Estimates for ideal, clean interfaces

According to ML-r²SCAN+rVV10, P4/mmm BaNb7O9(001) on I4/mcm CuAl2(110) has a work of separation W_sep of 1.3 J/m².

According to ML-r²SCAN+rVV10, a cubic HfN(100)/chalcopyrite AgAlTe2(103) stack (remark: this method failed a lab check: work of separation) has a work of separation W_sep of 1.3 J/m².

At the ML-r²SCAN+rVV10 level, a cubic InP(100)/tetragonal Ba2OTe(001) stack shows a work of separation W_sep of 0.5 J/m².

According to ML-r²SCAN+rVV10, Fm-3m TaN(100) on P63/mmc Mg(0001) has a work of separation W_sep of 1.5 J/m².